Estimated by a model fitted to DFT

| Crystal | Method | Remark | Work of separation [J/m²] |
|---|---|---|---|
| fluorite-structured ThO₂ (110)–Cd (0001) interface | estimated r2SCAN+rVV10 | this method failed a lab check: a work of adhesion's change between two substrates | 0.68 |
| cubic NbIr₃ (110) with a tetragonal NbIr (100) overlayer | estimated r2SCAN+rVV10 | - | 7.21 |
| P4/mbm Hf3Ge2(100) on R-3m RbTmO2(10-14) | estimated r2SCAN+rVV10 | this method failed a lab check: work of separation | 1.84 |
| hexagonal Ta₂AlC (0001) with a hexagonal HfB₂ (0001) overlayer | estimated r2SCAN+rVV10 | - | 7.87 |
| monoclinic SnNb₂O₆ (100) with a cubic Nb (110) overlayer | estimated r2SCAN+rVV10 | this method failed a lab check: work of separation | 1.49 |
| cubic Cu₃VS₄ (100) with a cubic TaIr₃ (100) overlayer | estimated r2SCAN+rVV10 | this method failed a lab check: work of separation | 2.08 |
| rhombohedral RbLuSe₂ (0001) with an orthorhombic ZrSi₂ (010) overlayer | estimated r2SCAN+rVV10 | this method failed a lab check: work of separation | 0.4 |
| triclinic HfZrO₄ (101) [baddeleyite (-101)] with a trigonal CaCd₂P₂ (101̄1) overlayer | estimated r2SCAN+rVV10 | - | 1.06 |
| trigonal Nd₂O₂Se (0001) with a cubic BAs (111)B overlayer | estimated r2SCAN+rVV10 | - | 1.28 |
| tetragonal GeO₂ (100) with a hexagonal LiPd (101̄1) overlayer | estimated r2SCAN+rVV10 | this method failed a lab check: work of separation | 1.59 |
| tetragonal TiAl (110) with a tetragonal WSi₂ (001) overlayer | estimated r2SCAN+rVV10 | - | 3.55 |
| P4/mbm Mo3B2(110) on Fm-3m Pt(111) | estimated r2SCAN+rVV10 | - | 5.32 |